To the reader: each result here is what a machine-learned model estimates the named functional would give, not a calculation or measurement. Some random noise has been added.

Result for an overlayer of Pt(001) on sinoite-type Si2N2O(110) with F at 7.9 atoms per nm² at the buried interface (remark: this method failed its lab check), ML-predicted r2SCAN+rVV10 level, interfacial work of separation: 0.8 J/m².
Here the relaxed work of separation for a film of Ta(110) on rock salt-type NaCl(001) with 5.8e14 atoms/cm² of Cr at the interface (remark: not checked against measurements) is given by ML-predicted r2SCAN as 0.4 J/m².
The table lists the ML-predicted r2SCAN relaxed interfacial work of separation for the interface between TiAl(101) and YF3(010) (β-YF3 structure) containing 0.38 ML of N (remark: not checked against measurements) as 0.8 J/m².
Evaluating the relaxed work of separation (cost per unit area of detaching the film, with the impurity on the more favourable face) for the Cu(111)/B-ended aluminium diboride-type NbB2(0001) junction incorporating 9.3e14 atoms/cm² of O (remark: this method has passed no lab check, and failed one on pairs that react) with ML-predicted r2SCAN+rVV10 gives about 1.4 J/m².
As for the Tl(0001)/Mo2C(110) (ζ-Fe2N structure) stack with 6.7 F atoms per square nanometre between the layers (remark: not checked against measurements), the work of separation after relaxation with ML-predicted r2SCAN comes out at about 0.5 J/m².
Modelling Ru-ended caesium chloride-type RuSi(111) coated with CuAu(101), with an amount of F equivalent to 0.19 ML at the boundary (remark: this method has passed no lab check, and failed one on pairs that react) with ML-predicted r2SCAN+rVV10, one finds that the work of separation is about 2.1 J/m².
According to ML-predicted r2SCAN+rVV10, the relaxed separation work for NiAl(110) in contact with TaN(110) (rock salt structure) across an interface containing 7.3e14 Zr atoms per square centimetre (remark: this method has passed no lab check, and failed one on pairs that react) equals 3.6 J/m².
The ML-predicted r2SCAN+rVV10 relaxed interfacial work of separation for the Ir(111)/wurtzite-type ZnO(10-10) boundary decorated with N at an areal density of 7.0 nm^-2 (remark: this method failed a lab check: a work of adhesion's change between two substrates) is 0.8 J/m².
We consider RuAl(110) on MnP-type NiGe(011) with 9.1e14 atoms/cm² of B between them (remark: this method has passed no lab check, and failed one on pairs that react), for which the ML-predicted r2SCAN+rVV10 work of separation is 2.8 J/m2.
For Pd(001) bonded to O-ended PtCoO2(0001) (delafossite structure) with C at 0.55 monolayer coverage in between (remark: not checked against measurements), the ML-predicted r2SCAN relaxed work of separation is 0.9 J/m2.
Note on Pd(111) in contact with Ti-ended aluminium diboride-type TiB2(0001) across an interface containing 7.2 Mn atoms per square nanometre (remark: not checked against measurements): impurity-modified work of separation with ML-predicted r2SCAN is about 4.59 J/m2.
Entry for Pd(001) on W-ended W2B(001) (CuAl2 structure) with P at a dose of 9.7e14 cm^-2 between them (remark: this method has passed no lab check, and failed one on pairs that react): ML-predicted r2SCAN+rVV10 work of separation after relaxation = 3.4 J/m2.
In ML-predicted r2SCAN, the work of adhesion (energy per area to part the interface into relaxed surfaces, leaving the impurity where the energy is lower) associated with the interface between Rh(001) and PdCoO2(01-12) (delafossite structure) containing an amount of C equivalent to 0.33 ML (remark: not checked against measurements) is 1.67 J/m².
The ML-predicted r2SCAN+rVV10 data give the work of separation for Ag(001)/TaSi2(0001) (C40 structure) with a sheet density of 1.4e15 F atoms per cm² between film and substrate (remark: this method has passed no lab check, and failed one on pairs that react) as 1.1 J/m2.
Method: ML-predicted r2SCAN+rVV10; property: impurity-modified work of separation; structure: the Mg(0001)/B-ended VB2(0001) (aluminium diboride structure) junction incorporating H impurities at 4.0e14 cm⁻² (remark: this method has passed no lab check, and failed one on pairs that react); value: 2.3 J/m².
